TaS₂(0001) (P6₃/mmc)/Sb₂S₃(100) (Pnma) contact / ML-r²SCAN+rVV10 with HSE06 band edges (remark: this method failed a lab check) / n-type Schottky barrier height 1.52 eV
TaS₂(0001) (P6₃/mmc)/ZnO₂H₂(010) (P2₁2₁2₁) contact / ML-r²SCAN+rVV10 with HSE06 band edges (remark: this method failed a lab check) / n-type Schottky barrier height 3.12 eV
R-3m PtCoO2(0001) on Pmc21 AlGaN2(010) [wurtzite (10-10)] / ML-r²SCAN+rVV10 with HSE06 band edges (remark: this method failed a lab check) / n-type Schottky barrier height 2.51 eV
Nb₃Pt(100) (Pm-3n)/MoSe₂(0001) (P6₃/mmc) contact / ML-r²SCAN+rVV10 with HSE06 band edges (remark: this method failed a lab check) / n-type Schottky barrier height 0.57 eV
CuAu(110) (P4/mmm)/SnSe(100) (Pnma) contact / ML-r²SCAN+rVV10 with HSE06 band edges (remark: this method failed a lab check) / n-type Schottky barrier height 0.35 eV
I4/mcm W2B(001) on P-3m1 Ag2BaS2(0001) / ML-r²SCAN+rVV10 with HSE06 band edges (remark: this method failed a lab check) / n-type Schottky barrier height 0.01 eV
TiRu(100) (Pm-3m)/TiS₃(001) (P2₁/m) contact / ML-r²SCAN+rVV10 with HSE06 band edges (remark: this method failed a lab check) / n-type Schottky barrier height -0.02 eV
ZrSi₂(010) (Cmcm)/GeSe(100) (Pnma) contact / ML-r²SCAN+rVV10 with HSE06 band edges (remark: this method failed a lab check) / n-type Schottky barrier height 0.34 eV
Ni₃Ge(110) (Pm-3m)/La₂O₃(0001) (P-3m1) contact / ML-r²SCAN+rVV10 with HSE06 band edges (remark: this method failed a lab check) / n-type Schottky barrier height 2.11 eV
CuAl₂(110) (I4/mcm)/LaGaO₃(110) (Pnma) contact / ML-r²SCAN+rVV10 with HSE06 band edges (remark: this method failed a lab check) / n-type Schottky barrier height 1.62 eV
WSi₂(110) (I4/mmm)/Al₅C₃N(0001) (P6₃/mmc) contact / ML-r²SCAN+rVV10 with HSE06 band edges (remark: this method failed a lab check) / n-type Schottky barrier height 0.72 eV
Im-3m Li(110) on Fm-3m CaS(100) / ML-r²SCAN+rVV10 with HSE06 band edges (remark: this method failed a lab check) / n-type Schottky barrier height 0.24 eV
Fm-3m TaC(100) on R-3m NaHoS2(10-14), fit 2 / ML-r²SCAN+rVV10 with HSE06 band edges (remark: this method failed a lab check; 4f levels left out) / n-type Schottky barrier height 0.76 eV
PtTe₂(0001) (P-3m1)/ZnSe(100) (F-43m) contact / ML-r²SCAN+rVV10 with HSE06 band edges (remark: this method failed a lab check) / n-type Schottky barrier height 1.67 eV
Im-3m V(110) on P212121 GeF2(101) / ML-r²SCAN+rVV10 with HSE06 band edges (remark: this method failed a lab check) / n-type Schottky barrier height 2.31 eV
Ta₃Al₂C(100) (P4₁32)/Li₃Sb(111) (Fm-3m) contact / ML-r²SCAN+rVV10 with HSE06 band edges (remark: this method failed a lab check) / n-type Schottky barrier height 0.51 eV